# Learned estimates of DFT results for real and hypothetical materials (not first-principles results)

We ran ML-r²SCAN+D3 on amorphous Ga0.17Ge0.1As0.12Se0.61 (remark: a learned potential made the glass) and found that its predicted gap without tail states is 1.70 eV.
We ran ML-HSE06 on amorphous As0.47Te0.34Se0.11S0.08 (remark: a learned potential made the glass) and found that its predicted gap without tail states is 1.59 eV.
We ran ML-r²SCAN+D3 on amorphous Ge0.47Si0.09Sb0.13Te0.09Se0.22 (remark: a learned potential made the glass) and found that its predicted gap without tail states is 1.17 eV.
When amorphous Sc41As31Al28 oxynitride with 20% N is calculated with ML-r2SCAN (remark: a learned potential made the glass), the predicted gap with tail states is 3.03 eV.